{"formula": "BiGaO₆Te", "sg": "#163", "case": "T/K = 300", "xc": "ML-r2SCAN", "κ_L (isotopically pure) [W/m·K]": 5}
{"formula": "ReSi₄V", "sg": "#12", "xc": "ML-r2SCAN", "K_0 [GPa]": 221}
{"formula": "amorphous Co–Fe–Si–B alloy (58 at.% Co, 3 at.% Fe, 8 at.% Si and 31 at.% B)", "xc": "ML-r2SCAN", "remark": "a learned potential made the glass", "ρ [g/cm^3]": 7.6}
{"formula": "TaNi2 on InGaP2(001)", "xc": "ML-r2SCAN with HSE06 band edges", "remark": "this method failed a lab check", "n-type SBH [eV]": 0.8}
{"formula": "Li2PbS3", "sg": "Cmc21", "xc": "ML-r2SCAN", "average electron effective mass [m0]": 0.5}
{"formula": "LaLiO₂", "sg": "#2", "xc": "ML-r2SCAN", "high-frequency dielectric constant": 3.9}
{"formula": "Ir₁₄ScY₇Zn₁₄", "sg": "#194", "xc": "ML-r2SCAN", "ΔH_f [eV atom⁻¹]": -0.6}
{"formula": "InSe (0001) (P6̄m2) with a face-centered cubic Pt (110) overlayer", "xc": "ML-r2SCAN+rVV10 with HSE06 band edges", "remark": "this method failed a lab check", "n-type SBH [eV]": 0.1}
{"formula": "B4C", "sg": "Cm", "case": "interstitial H", "xc": "an ML model of the study of a defect (r2SCAN, against HSE06's band edges)", "remark": "further charges may be stable", "formation energy of the defect with the Fermi level at mid-gap, under growth conditions that favour it [eV]": 2.4}
{"formula": "La₂Ta", "sg": "#220", "xc": "ML-r2SCAN", "ΔH_f [eV atom⁻¹]": 0.2}
{"formula": "a-Si-Al-Ca-O-N (cation ratio Si:Al:Ca = 62:32:6, N/(N+O) = 0.07)", "xc": "ML-r2SCAN+rVV10", "remark": "a learned potential made the glass", "ρ [g/cm^3]": 2.6}
{"formula": "Ca4N2HI", "sg": "R-3m", "xc": "ML-r2SCAN", "r2SCAN-calculated ε_inf": 5.1}